Surrogate-model predictions

compound	theory	remark	separation work [J/m²]
Pm-3m RuAl(100) on Fm-3m PbTe(100)	ML-estimated r2SCAN+rVV10	this method failed a lab check: work of separation	2.9
Ag2BaSnS4 (001) [I222] on top of MgTe2 (110) [Pa-3]	ML-estimated r2SCAN+rVV10	-	0.5
RuO2 (101) [P4_2/mnm] on top of SrPd2 (100) [Fd-3m]	ML-estimated r2SCAN+rVV10	-	1.9
La2O2S (0001) [P-3m1] on top of MgCN2 (01-12) [R-3m]	ML-estimated r2SCAN+rVV10	-	0.7
TaN (100) [Fm-3m] on top of CaCd2P2 (0001) [P-3m1]	ML-estimated r2SCAN+rVV10	this method failed a lab check: work of separation	1
YPd3 (100) [Pm-3m] on top of RbLaSe2 (10-14) [R-3m]	ML-estimated r2SCAN+rVV10	this method failed a lab check: work of separation	1.3
Cr (100) [Im-3m] on top of NaI (110) [Fm-3m]	ML-estimated r2SCAN+rVV10	this method failed a lab check: work of separation	0.5
Rh2P (100) [Fm-3m] on top of Ru5Si3 (110) [Pbam]	ML-estimated r2SCAN+rVV10	-	4.9